Machine-learning estimates, not calculations

Fm-3m La(100) on P63/mmc WB2(0001) was studied in ML-predicted r2SCAN+rVV10, where its interfacial work of separation equals 3.6 J m-2.
Within ML-predicted r2SCAN+rVV10, the tetragonal Hf3Ge2(111)/4H SiC(10-10) interface (remark: this method failed a lab check: work of separation) is found to have an interfacial work of separation of 3.4 J m-2.
Within ML-predicted r2SCAN+rVV10, the tetragonal CuAu(110)/orthorhombic Ru5Si3(010) interface is found to have an interfacial work of separation of 3.2 J m-2.
the cubic YPt3(100)/cubic YSe(100) interface was studied in ML-predicted r2SCAN+rVV10, where its interfacial work of separation equals 3.3 J m-2.